Estimates for ideal, clean interfaces

Crystal & Method & Remark & Work of separation [J/m²] \\
\hline
Fm-3m TiC(100) on F-43m InSb(100) & surrogate r2SCAN+rVV10 & this method failed a lab check: work of separation & 0.93 \\
LiGa(111) grown on PbTi$_{3}$O$_{7}$(001) & surrogate r2SCAN+rVV10 & this method failed a lab check: work of separation & 1.51 \\
Pd$_{4}$S(110) grown on Cu(100) & surrogate r2SCAN+rVV10 & - & 3.44 \\
TiO(201) grown on InAs(110) & surrogate r2SCAN+rVV10 & this method failed a lab check: work of separation & 1.61 \\
P63/mmc Ru(10-11) on P42/mnm ZnF2(101) & surrogate r2SCAN+rVV10 & this method failed a lab check: work of separation & 1.16 \\
Pm-3m NbRh3(111) on Fm-3m HfO2(111) & surrogate r2SCAN+rVV10 & this method failed a lab check: work of separation & 1.63 \\
hexagonal La(0001) grown on Cu$_{6}$Sn$_{5}$(001) & surrogate r2SCAN+rVV10 & - & 2.46 \\
HfB$_{12}$(100) grown on Cd$_{2}$GeAs$_{4}$(001) & surrogate r2SCAN+rVV10 & this method failed a lab check: work of separation & 1.81 \\
P21/m TaSe3(10-1) on Fm-3m Cs2ZrCl6(111) & surrogate r2SCAN+rVV10 & this method failed a lab check: work of separation & 0.2 \\
Cu(100) grown on Li$_{2}$CeP$_{2}$(0001) & surrogate r2SCAN+rVV10 & this method failed a lab check: work of separation & 1.36 \\
TiB$_{2}$(10$\bar{1}$2) grown on LaCuOSe(100) & surrogate r2SCAN+rVV10 & this method failed a lab check: work of separation & 1.8 \\
Ccce AuSn4(010) on R-3m AgScO2(01-12) & surrogate r2SCAN+rVV10 & this method failed a lab check: work of separation & 0.73 \\
YGe$_{3}$(010) grown on SiC(110) (F$\bar{4}$3m) & surrogate r2SCAN+rVV10 & this method failed a lab check: work of separation & 2.79 \\
TaTe$_{2}$(20$\bar{1}$) grown on ScAl$_{3}$(111) & surrogate r2SCAN+rVV10 & - & 0.84 \\
InP(100) grown on LiZnP(110) & surrogate r2SCAN+rVV10 & - & 0.81 \\
Pm-3m NbRh3(100) on Pm-3m Pd3Sn(100) & surrogate r2SCAN+rVV10 & - & 5.41 \\
YP(100) grown on TlErS$_{2}$(0001) & surrogate r2SCAN+rVV10 & this method failed a lab check: work of separation & 0.32 \\
TiTe$_{2}$(0001) grown on CuSe$_{2}$(001) & surrogate r2SCAN+rVV10 & - & 0.3 \\
BaAgP(0001) grown on Li$_{2}$PdO$_{2}$(001) & surrogate r2SCAN+rVV10 & - & 0.75 \\
TmAu(110) grown on CaI$_{2}$(0001) & surrogate r2SCAN+rVV10 & this method failed a lab check: work of separation & 0.44 \\
Cu(001) in contact with CaO(110) & surrogate r2SCAN+rVV10 & this method failed a lab check: a work of adhesion's change between two substrates & 1.64 \\
La(111) in contact with PbWO$_{4}$(001) & surrogate r2SCAN+rVV10 & this method failed a lab check: a work of adhesion's change between two substrates & 1.41 \\
V$_{3}$S(100) grown on AlSb(110) & surrogate r2SCAN+rVV10 & this method failed a lab check: work of separation & 1.8 \\
rhombohedral GeTe(11$\bar{2}$0) grown on Na$_{3}$As(0001) & surrogate r2SCAN+rVV10 & - & 0.77 \\
Pt$_{3}$Te$_{4}$(0001) grown on BeTe(110) & surrogate r2SCAN+rVV10 & this method failed a lab check: work of separation & 0.24 \\
TiB(210) grown on NbP(101) & surrogate r2SCAN+rVV10 & - & 3.57 \\
Fe$_{4}$N(111) grown on LaZn(110) & surrogate r2SCAN+rVV10 & - & 2.94 \\
ScPt$_{3}$(100) grown on Ru(10$\bar{1}$1) & surrogate r2SCAN+rVV10 & - & 4.53 \\
Pm-3n V3Sb(111) on Fddd TiGe2(010) & surrogate r2SCAN+rVV10 & - & 3.29 \\
Nb$_{5}$Se$_{4}$(100) grown on Al(111) & surrogate r2SCAN+rVV10 & - & 0.61 \\
Li$_{3}$TaO$_{4}$(001) grown on SiSe$_{2}$(010) & surrogate r2SCAN+rVV10 & - & 0.31 \\
Ni(001) in contact with NbO(110) & surrogate r2SCAN+rVV10 & this method has passed no lab check, and failed one on pairs that react & 3.81 \\